Learned estimates of DFT results for materials that may not exist (not simulated directly):

Calculations on Mg$_{2}$Cd$_{3}$Hg$_{3}$Te$_{8}$ in C222 with ML-HSE06 with spin-orbit coupling where it matters, averaged at 300 K yield an average effective mass of holes with the HSE06 hybrid functional of 0.6 mₑ.